Calculated results with some random noise added

approximate hybrid DFT (HSE06) run on rhombohedral AlLaO₃ [R-3c, rhombohedral], Ca_La–Mg_Al complex finished: association energy (neutral defects, > 0 is attractive) = 1.03 eV
approximate hybrid DFT (HSE06) run on 4H-SiC, Al_Si–Be_Si complex finished: association energy (Fermi level at the conduction band minimum, > 0 is attractive) = -1.02 eV
approximate hybrid DFT (HSE06) run on sapphire (Al₂O₃), Ge_Al–Ti_Al complex (remark: some electrons of Ge_Al–Ti_Al(-3) may be the host's own) finished: association energy (Ge_Al′′ + Ti_Al′ → (Ge_Al–Ti_Al)′′′, > 0 is attractive) = -0.06 eV
approximate hybrid DFT (HSE06) run on wurtzite AlN [P6₃mc, hexagonal], Mg_Al–Zn_Al complex finished: association energy (Mg_Al× + Zn_Al× → (Mg_Al–Zn_Al)×, > 0 is attractive) = -0.39 eV
approximate hybrid DFT (HSE06) run on cubic diamond (C), Be_C–P_C complex finished: association energy (Be_C′ + P_C• → (Be_C–P_C)×, > 0 is attractive) = 1.26 eV
approximate hybrid DFT (HSE06) run on zinc blende InP, N_P–V_In complex (remark: N_P–v_In(0) can rearrange into a lower defect; the host may rearrange around N_P–v_In(0); N_P–v_In can rearrange into a lower defect; v_In(0) can rearrange into a lower defect; the host may rearrange around v_In(0); v_In can rearrange into a lower defect) finished: association energy (neutral defects, > 0 is attractive) = -0.4 eV
approximate hybrid DFT (HSE06) run on cubic GaSb, Si_Sb–Te_Sb complex finished: association energy (Fermi level at the conduction band minimum, > 0 is attractive) = 0.29 eV
approximate hybrid DFT (HSE06) run on monoclinic ZrO2 [P21/c], Ge on Zr's site next to Ta on Zr's site (remark: some electrons of Ge_Zr–Ta_Zr(-2) may be the host's own) finished: association energy (Ge_Zr′′ + Ta_Zr× → (Ge_Zr–Ta_Zr)′′, > 0 is attractive) = 0 eV
approximate hybrid DFT (HSE06) run on monoclinic HfO₂, W_Hf–V_O complex finished: association energy (W_Hf• + V_O•• → (W_Hf–V_O)•••, > 0 is attractive) = -0.27 eV
approximate hybrid DFT (HSE06) run on B4 ZnO, Cu_Zn–Liᵢ complex finished: association energy (Cu_Zn× + Liᵢ• + e⁻ → (Cu_Zn–Liᵢ)×, > 0 is attractive) = 1.15 eV
approximate hybrid DFT (HSE06) run on diamond-cubic Ge [Fd-3m, cubic], V_Ge–Oᵢ complex finished: association energy (V_Ge′′ + Oᵢ× → (V_Ge–Oᵢ)′′, > 0 is attractive) = 1.29 eV
approximate hybrid DFT (HSE06) run on cubic CaF₂, La_Ca–V_Ca complex finished: association energy (La_Ca• + V_Ca′′ → (La_Ca–V_Ca)′, > 0 is attractive) = 1.17 eV
approximate hybrid DFT (HSE06) run on diamond cubic Si, Zn_Si–Siᵢ complex (remark: Zn_Si–Si_i(+2) has rearranged away from the named sites) finished: association energy (Zn_Si× + Siᵢ•• → (Zn_Si–Siᵢ)••, > 0 is attractive) = 3.65 eV
approximate hybrid DFT (HSE06) run on Si₂N₂O [Cmc2₁, orthorhombic], C_N–Hᵢ complex finished: association energy (neutral defects, > 0 is attractive) = 4.34 eV
approximate hybrid DFT (HSE06) run on β-Ga2O3 [C2/m], C on O's site next to Zn on Ga's site (remark: the host may rearrange around C_O–Zn_Ga(+5); C_O–Zn_Ga(+5) may not be converged; C_O(+5) may not be converged) finished: association energy (Fermi level at the host's own trapped hole's level, > 0 is attractive) = 4.03 eV
approximate hybrid DFT (HSE06) run on β-Si₃N₄ [P6₃/m, hexagonal], V_N–Hᵢ complex finished: association energy (Fermi level at the conduction band minimum, > 0 is attractive) = 0.19 eV